Machine-learning estimates, not calculations

We ran ML-predicted HSE06 on the nearest-neighbour pair of Mg substituting for Zn and S occupying one O site in InGaZnO4 (P2/m) (an ordered alloy) (remark: shallow levels aren't counted) and found that its transition level above valence band (+4/+2) is 0.57 eV.
We ran estimated HSE06 on N occupying one O site adjacent to one Cd atom in place of a host Zr atom in Hf0.5Zr0.5O2 in hafnia's polar orthorhombic form, with Hf and Zr in alternate (001) planes and found that its neutral binding energy is 2.92 eV.